| formula | space group | case | functional | frequency ω at which the normalized cumulative κL reaches 90% [cm^-1] |
|---|---|---|---|---|
| Al2Sr3O6 | P31c, #159 | at 300 K | ML-DFT-r2SCAN | 314 |
| Ne2ZnSiP6 | C2, #5 | at 300 K | ML-DFT-r2SCAN | 139 |
| AgF2 | Pbcn, #60 | at 300 K | ML-r2SCAN+rVV10 | 200 |
| Ag2RaF8 | C2, #5 | at 300 K | ML-DFT-r2SCAN | 119 |
| MnFe3Se4 | P1 | at 300 K | ML-DFT-r2SCAN | 68.8 |
| GdTaO4 | C2/c | at 300 K | ML-DFT-r2SCAN | 282 |
| BaV2GeO8 | P-3 | at 300 K | ML-DFT-r2SCAN | 377 |
| V2CaSiO8 | P-3, #147 | at 300 K | ML-DFT-r2SCAN | 428 |
| Cr2MnTe4 | Fd-3m, #227 | at 300 K | ML-DFT-r2SCAN | 81 |
| Zn4Mg9Sr7S20 | P-1, #2 | at 300 K | ML-r2SCAN+rVV10 | 144 |
| SnBa2TeSe2 | Pnma, #62 | at 300 K | ML-r2SCAN+rVV10 | 81 |
| Zr6MnAg2Cl18 | R-3, #148 | at 300 K | ML-r2SCAN+U | 81 |
| ScAlB2O6 | C2, #5 | at 300 K | ML-DFT-r2SCAN | 286 |
| Cu5Ca3Rb3OF3 | Cc, #9 | at 300 K | ML-r2SCAN+U | 117 |
| Sr4HgSe5 | P2_12_12, #18 | at 300 K | ML-r2SCAN+rVV10 | 106 |
| HfOSe | P2_13, #198 | at 300 K | ML-DFT-r2SCAN | 142 |
| HoN5 | P2_1/m, #11 | at 300 K | ML-DFT-r2SCAN | 155 |
| Na2S3 | Pnma, #62 | at 300 K | ML-r2SCAN+rVV10 | 119 |
| Ca3Ni2O5 | Immm | at 300 K | ML-r2SCAN+U | 273 |
| GdIn2O4 | C2/m | at 300 K | ML-DFT-r2SCAN | 150 |
| MoCr3O6 | P2/m, #10 | at 300 K | ML-DFT-r2SCAN | 218 |
| Y2Cl5 | Cmce | at 300 K | ML-r2SCAN+rVV10 | 115 |
| EuOBr | P4/nmm, #129 | at 300 K | ML-r2SCAN+rVV10 | 289 |
| Sn2Zn4Tm6Ba3S20 | Pnma, #62 | at 300 K | ML-DFT-r2SCAN | 82 |
| Na3AlO3 | P21/c | at 300 K | ML-DFT-r2SCAN | 233 |
| SnBeAg2Te3S | C2/m, #12 | at 300 K | ML-r2SCAN+rVV10 | 75 |
| Sc4Zn2SiTe2Se8 | C2/m | at 300 K | ML-DFT-r2SCAN | 90 |
| ScHoTe3 | Pnma, #62 | at 300 K | ML-DFT-r2SCAN | 126 |
| Sc2CdO4 | Fd-3m | at 300 K | ML-DFT-r2SCAN | 234 |
| LiAs5O12 | Pm, #6 | at 300 K | ML-DFT-r2SCAN | 224 |
| MgFe3Se6O24 | R3, #146 | at 300 K | ML-DFT-r2SCAN | 179 |
| V3K9As4P2O24 | P-1, #2 | at 300 K | ML-r2SCAN+U | 297 |